Machine-learning estimates, not calculations

Within ML-HSE06, Ta on Hf's site next to interstitial C in monoclinic HfO2 (remark: shallow levels aren't counted) is found to have a charge transition level (+3/+1) below the conduction band minimum of 2.97 eV.